Crystal & Symmetry & Method & Result \\
\hline
cubic Li$_2$TiIn(100) surface & Fm-3m, no. 225 & ML-RPBE & CH$_3$ adsorption energy (RPBE) 0.35 eV \\
orthorhombic CaSb$_2$O$_4$(001) surface & Cmcm, no. 63 & ML-RPBE & hydrogen adsorption energy calculated with the RPBE functional 0.60 eV \\
tetragonal MnGa$_3$(112) surface & I4/mmm, no. 139 & ML-RPBE & sulfur adsorption energy calculated with the RPBE functional -0.76 eV \\
trigonal GaIr$_2$O$_6$(0001) surface & P-31m, no. 162 & ML-RPBE & nitrogen adsorption energy calculated with the RPBE functional 2.31 eV \\